Machine-learning estimates for possibly hypothetical materials (not simulated directly)

ML-r2SCAN run on Mg₅Au₄Ge (space group C2/m) finished: ratio of absorption cross-section to particle volume for a small sphere suspended in water at wavelengths of 400 to 700 nm = 12 μm²/μm³
ML-r2SCAN+rVV10 run on amorphous Ga₂O₃-P₂O₅-GeO₂ (molar ratio 40:26.7:33.3) (remark: a learned potential made the glass) finished: average number of nearest neighbors per cation = 4.3